According to ML-HSE06 + SOC, the indium arsenide/GaAs1−xPx (x = 0.5) interface (substrate: GaP(001)) (remark: this method failed a lab check) has a valence band discontinuity ΔE_v (positive if higher in InAs) of 0.7 eV. At the ML-HSE level, Ba2Ca3O5 (barium calcium oxide) (space group P-3m1, no. 164) shows an estimated band gap E_g of 3.8 eV.